1. InxGa1−xAs (x = 0.5)/ZnxMg1−xTe (x = 0.5) heterojunction (substrate: GaAs0.75P0.25(001)): ML-HSE06+SOC (remark: this method failed a lab check) VBM of the first layer relative to the second layer 0.11 eV
2. Al0.5Ga0.5P0.4375Sb0.5625/GaSb heterojunction (substrate: MgSe(001)): ML-HSE06+SOC (remark: this method failed a lab check) VBM of the first layer relative to the second layer -0.70 eV
3. AlAs1−xSbx (x = 0.875)/In0.25Al0.75As0.75Sb0.25 heterojunction (substrate: In0.25Ga0.75Sb(001)): ML-HSE06+SOC (remark: this method failed a lab check) VBM of the first layer relative to the second layer 0.05 eV
4. InxGa1−xAs (x = 0.25)/AlxGa1−xP (x = 0.5) heterojunction (substrate: GaAs(110)): ML-HSE06+SOC (remark: this method failed a lab check) VBM of the first layer relative to the second layer 0.76 eV
5. Hg0.3125Cd0.6875S/In0.75Al0.25As on GaAs(001): ML-HSE06+SOC (remark: this method failed a lab check) VBM of the first layer relative to the second layer -1.11 eV
6. InxGa1−xAs (x = 0.5)/GaAs1−xPx (x = 0.4375) heterojunction (substrate: InP(001)): ML-HSE06+SOC (remark: this method failed a lab check) VBM of the first layer relative to the second layer -0.08 eV
7. In0.3125Ga0.6875As0.75Sb0.25/In0.875Ga0.125P0.4375Sb0.5625 heterojunction (substrate: InP(001)): ML-HSE06+SOC (remark: this method failed a lab check) VBM of the first layer relative to the second layer -0.29 eV
8. HgxCd1−xS (x = 0.3125)/InAs1−xPx (x = 0.5625) heterojunction (substrate: InP(110)): ML-HSE06+SOC (remark: this method failed a lab check) VBM of the first layer relative to the second layer -0.91 eV
9. ZnxCd1−xSe (x = 0.1875)/In0.25Al0.4375Ga0.3125As0.875P0.125 heterojunction (substrate: InP(001)): ML-HSE06+SOC (remark: this method failed a lab check) VBM of the first layer relative to the second layer -0.61 eV
10. In0.5Al0.5As0.75P0.25/Al0.75Ga0.25As0.375P0.625 heterojunction (substrate: InP(001)): ML-HSE06+SOC (remark: this method failed a lab check) VBM of the first layer relative to the second layer 0.01 eV
11. In0.5Al0.375Ga0.125P/In0.3125Al0.6875As0.3125P0.6875 heterojunction (substrate: GaAs(001)): ML-HSE06+SOC (remark: this method failed a lab check) VBM of the first layer relative to the second layer -0.05 eV
12. In0.1875Ga0.8125As0.5625P0.4375/Zn0.4375Mg0.5625S0.5625Te0.4375 heterojunction (substrate: GaAs(001)): ML-HSE06+SOC (remark: this method failed a lab check) VBM of the first layer relative to the second layer 0.40 eV
13. ZnxCd1−xSe (x = 0.5625)/InxAl1−xAs (x = 0.5625) heterojunction (substrate: InP(001)): ML-HSE06+SOC (remark: this method failed a lab check) VBM of the first layer relative to the second layer -0.63 eV
14. InP/Al0.5Ga0.5As0.75Sb0.25 heterojunction (substrate: InP(001)): ML-HSE06+SOC (remark: this method failed a lab check) VBM of the first layer relative to the second layer -0.52 eV
15. AlxGa1−xSb (x = 0.75)/Al0.875Ga0.125As0.1875Sb0.8125 heterojunction (substrate: GaSb(001)): ML-HSE06+SOC (remark: this method failed a lab check) VBM of the first layer relative to the second layer 0.14 eV
16. In0.1875Al0.125Ga0.6875As/ZnSe heterojunction (substrate: AlAs0.6875P0.3125(001)): ML-HSE06+SOC (remark: this method failed a lab check) VBM of the first layer relative to the second layer 0.96 eV
17. InxGa1−xAs (x = 0.5625)/Hg0.3125Zn0.0625Cd0.625S heterojunction (substrate: InP(001)): ML-HSE06+SOC (remark: this method failed a lab check) VBM of the first layer relative to the second layer 1.02 eV
18. In0.0625Ga0.9375As0.75Sb0.25/InxAl1−xAs (x = 0.375) heterojunction (substrate: InP(001)): ML-HSE06+SOC (remark: this method failed a lab check) VBM of the first layer relative to the second layer 0.59 eV
19. In0.25Al0.125Ga0.625As/Zn0.875Cd0.125S0.5Se0.3125Te0.1875 heterojunction (substrate: Si0.375Ge0.625(001)): ML-HSE06+SOC (remark: this method failed a lab check) VBM of the first layer relative to the second layer 0.81 eV
20. GaAs/Al0.5Ga0.5As0.6875P0.3125 on InP(001): ML-HSE06+SOC (remark: this method failed a lab check) VBM of the first layer relative to the second layer 0.34 eV
21. In0.3125Ga0.6875As0.4375P0.5625/Al0.25Ga0.75As0.3125P0.6875 heterojunction (substrate: In0.375Ga0.625As(001)): ML-HSE06+SOC (remark: this method failed a lab check) VBM of the first layer relative to the second layer 0.04 eV
22. In0.625Al0.25Ga0.125As/In0.1875Al0.8125As0.5Sb0.5 on Al0.5625Ga0.4375As(001): ML-HSE06+SOC (remark: this method failed a lab check) VBM of the first layer relative to the second layer -0.29 eV
23. InxGa1−xAs (x = 0.3125)/AlxGa1−xAs (x = 0.9375) heterojunction (substrate: AlP(001)): ML-HSE06+SOC (remark: this method failed a lab check) VBM of the first layer relative to the second layer 0.71 eV
24. GaAs/Al0.25Ga0.75P on GaP(001): ML-HSE06+SOC (remark: this method failed a lab check) VBM of the first layer relative to the second layer 0.88 eV
25. InxGa1−xP (x = 0.875)/In0.25Al0.75As0.625Sb0.375 heterojunction (substrate: InAs(110)): ML-HSE06+SOC (remark: this method failed a lab check) VBM of the first layer relative to the second layer -0.33 eV
26. Si0.75Ge0.25/Si on GaAs(110): ML-HSE06+SOC (remark: this method failed a lab check) VBM of the first layer relative to the second layer 0.14 eV
27. InxGa1−xAs (x = 0.875)/AlAs0.1875P0.5625Sb0.25 heterojunction (substrate: AlAs0.875Sb0.125(001)): ML-HSE06+SOC (remark: this method failed a lab check) VBM of the first layer relative to the second layer 0.52 eV
28. In0.25Al0.1875Ga0.5625As/AlAs1−xPx (x = 0.6875) heterojunction (substrate: Al0.1875Ga0.8125P(001)): ML-HSE06+SOC (remark: this method failed a lab check) VBM of the first layer relative to the second layer 1.04 eV
29. In0.375Al0.5Ga0.125As0.1875P0.8125/Al0.75Ga0.25As0.125P0.875 on AlAs0.0625P0.9375(001): ML-HSE06+SOC (remark: this method failed a lab check) VBM of the first layer relative to the second layer 0.35 eV
30. In0.1875Ga0.8125As0.0625Sb0.9375/ZnS1−xTex (x = 0.6875) heterojunction (substrate: AlSb(001)): ML-HSE06+SOC (remark: this method failed a lab check) VBM of the first layer relative to the second layer 0.72 eV
31. InAs/CdS1−xTex (x = 0.1875) heterojunction (substrate: InP(001)): ML-HSE06+SOC (remark: this method failed a lab check) VBM of the first layer relative to the second layer 0.89 eV
32. In0.0625Ga0.9375As/In0.1875Al0.8125As on GaAs(001): ML-HSE06+SOC (remark: this method failed a lab check) VBM of the first layer relative to the second layer 0.41 eV